Estimated by a model fitted to DFT

According to ML-predicted DFT-HSE06, a Ga–Pt defect pair (Ga<sub>Si</sub>–Pt<sub>Si</sub>) in 4H-SiC has an E<sub>b</sub> for neutral pair from neutral constituents (energy cost of separating the pair) of 0.66 eV.